Estimates, from a fitted model

# ML-estimated energy of formation [eV atom⁻¹]; ML-estimated total thermal conductivity [W/(m K)]; ML-estimated modulus of compression [gigapascals]; ML-estimated volume per atom [Å^3]
Ga3 Sm1 [Pm-3m] = -0.58 32.9 70 20.0
I3 Sc1 = -1.40 1.24 14 38.3
As2 Br6 Hg9 O26 = -0.48 0.74 43 16.28
B3 Br1 F12 = -2.42 1.93 12 13.02
As4 Re3 = -0.15 9.9 170 16.43
O4 Ta1 Tm1 = -3.57 2.88 170 12.04
Ca1 Cl6 Sn1 = -1.75 1.23 11 28.8
BS14 = -0.08 1.79 10 25.6
Cr1 K3 N6 Na9 = -0.25 2.27 37 17.86
N6 Zn2 = 0.43 2.87 28 14.23
Cd1 I6 Na4 = -1.27 0.474 14 35.7
Br1 Dy1 Te1 = -1.80 1.57 25 33.9
Ba3 Ga4 In2 Zn2 = -0.42 12.2 42 26.9
Ar2 Ga3 Re3 = -0.19 11.2 130 16.66
SrH2O2 = -2.01 8.1 32 11.96
As1 Tl1 = 0.00 3.90 49 28.5